Estimates, from a fitted model

# ML-estimated band gap [electron-volts]
SrZnIn₄SO₇ | 2.8
BaNa0.7GdAg0.3Se3 | 2.3
CdTe₃ | 0.8
LaInS₃ | 1.6
Ba3Ga2Si3O12 | 5.6
Na₈Zr₁₀SiO₂₆ | 5.2
CaSeO₂Te | 2.3
TlBi₃PbS₆ | 0.79
La₀.₂In₀.₈Cu₀.₆₈Ag₀.₃O₂ | 2.3
ScInP₂ | 1.4
NiCr₂O₂.₈S₁.₂ | 1.6
HFe(BiO₃)₂ | 1.8
Ba₆Er₁.₂₅La₀.₇₅Ti₄O₁₇ | 3.9
Pr₂SnO₅ | 4.1
ordered Hf₀.₅Ti₀.₅Se₂ | 0.31
EuZn₃P₃ (No. 194) | 1.1
Na₂Zn(SiSe₃)₂ | 3.0
OS | 3.5
Ba₅Cu₃Fe₂Se₃F₁₅ | 2.0
HgIn₁.₈₄Tl₀.₁₆Te₄ | 1.0
Rb₂HgSe₂(H₂O)₂ | 2.3
RuBr₂O (No. 71) | 1.0
Mo₀.₀₁W₀.₉₉Se₂ | 1.5
Na₂Nb₄O₁₉Te₄ | 3.6